Estimated by a model fitted to DFT

{"compound": "R-3m LiPb(11-20) on Imma Zn2SnO4(010) [spinel (110)]", "method": "surrogate r2SCAN+rVV10", "remark": "this method failed a lab check: work of separation", "interface separation energy [J m-2]": 1.99}
{"compound": "Fm-3m NiSi2(111) on P4/nmm SnO(001)", "method": "surrogate r2SCAN+rVV10", "remark": "this method failed a lab check: work of separation", "interface separation energy [J m-2]": 0.52}
{"compound": "film of TmIn₃(110) on BaBiO₃(111)", "method": "surrogate r2SCAN+rVV10", "remark": "this method failed a lab check: work of separation", "interface separation energy [J m-2]": 3.04}
{"compound": "P63/mmc NbSe2(0001) on Pm-3m ThRh3(100)", "method": "surrogate r2SCAN+rVV10", "interface separation energy [J m-2]": 2.45}
{"compound": "Fm-3m Al(111) on P4/nmm InBi(001)", "method": "surrogate r2SCAN+rVV10", "interface separation energy [J m-2]": 0.7}
{"compound": "I4/mmm Dy2O2Te(103) on R-3m SnSb2Te4(0001)", "method": "surrogate r2SCAN+rVV10", "interface separation energy [J m-2]": 0.34}
{"compound": "Cmcm YGe(010) on I-42d CdSnP2(110)", "method": "surrogate r2SCAN+rVV10", "remark": "this method failed a lab check: work of separation", "interface separation energy [J m-2]": 1.72}
{"compound": "film of ZnSnSb₂(110) on CdZnTe₂(100) [zincblende (110)]", "method": "surrogate r2SCAN+rVV10", "interface separation energy [J m-2]": 0.99}
{"compound": "film of CuAl(001) on MnPt(001)", "method": "surrogate r2SCAN+rVV10", "interface separation energy [J m-2]": 3.67}
{"compound": "P63/mmc TaS2(0001) on C2/m NbSb2(20-1)", "method": "surrogate r2SCAN+rVV10", "interface separation energy [J m-2]": 0.58}
{"compound": "P63/mmc WB2(0001) on Pm-3m CoGa(110)", "method": "surrogate r2SCAN+rVV10", "interface separation energy [J m-2]": 4.65}
{"compound": "film of ZnO(10-10) on TlF(100)", "method": "surrogate r2SCAN+rVV10", "interface separation energy [J m-2]": 0.52}
{"compound": "film of CaMg₂As₂(0001) on SrCuAs(0001)", "method": "surrogate r2SCAN+rVV10", "interface separation energy [J m-2]": 1.18}
{"compound": "film of MgAu(110) on TiAl₃(112)", "method": "surrogate r2SCAN+rVV10", "interface separation energy [J m-2]": 2.29}
{"compound": "film of TaRu(110) on YPtSb(100)", "method": "surrogate r2SCAN+rVV10", "remark": "this method failed a lab check: work of separation", "interface separation energy [J m-2]": 2.58}
{"compound": "film of NbSe₂(0001) on Cu₂GeTe₃(101)", "method": "surrogate r2SCAN+rVV10", "interface separation energy [J m-2]": 0.6}